Learned estimates of DFT results for possibly hypothetical materials

1. PrNiGe₂(1 1 0) surface (P4/mmm): ML-r²SCAN surface energy 1.10 J/m2
2. NaIn₃BiP₃TeS(0 0 1) surface (Imm2): ML-r2SCAN+rVV10 surface energy 0.47 J/m2
3. lithium scandium double tungstate (LiScW₂O₈) (C2/c), (1 1 0)-oriented surface: ML-r2SCAN+rVV10 surface energy 0.93 J/m2
4. Ag₄Ni₃F₁₀(0 0 1) surface (I4/mmm): ML-r²SCAN surface energy 0.47 J/m2
5. Cs₃LaF₆(0 0 1) surface (P2₁/c): ML-r²SCAN surface energy 0.22 J/m2
6. Ta₂Ge₃Pd(21̄1̄1) surface (P3₁12): ML-r²SCAN surface energy 1.39 J/m2
7. MgBe₈P₆(3 0 1̄) surface (P2/m): ML-r²SCAN surface energy 0.55 J/m2
8. Hf₃Sc₃Ti₆Co₂N₄(202̄1) surface (P6₃mc): ML-r²SCAN surface energy 2.06 J/m2
9. BiAl₇Se₂₀(1 0 0) surface (Cm): ML-r2SCAN+rVV10 surface energy 0.15 J/m2
10. Bi₂GeTe₄(101̄1) surface (R3̄m): ML-r²SCAN surface energy 0.25 J/m2
11. Rb₂CdGeTe₄(3 0 1) surface (I4̄2m): ML-r2SCAN+rVV10 surface energy 0.36 J/m2
12. KInCl4 (Pnma), (100) surface: ML-r2SCAN+rVV10 surface energy 0.18 J/m2
13. Sr₇Bi₃N₂(0 1 0) surface (Cmmm): ML-r²SCAN surface energy 0.47 J/m2
14. Y8HfZr3N12 (P-3m1), (0001) surface: ML-GGA-PBEsol surface energy 1.14 J/m2
15. Na₃SmInSnBi₃(1 0 0) surface (P1): ML-r2SCAN+rVV10 surface energy 0.50 J/m2
16. La₄V₄Br₁₃(1 1 0) surface (F4̄3m): ML-r2SCAN+rVV10 surface energy 0.39 J/m2